Crystal; Space group; Method; Electrical resistivity at 300 K [micro-ohm cm]
Zr20RuBi11; Amm2; ML-DFT (r2SCAN); 117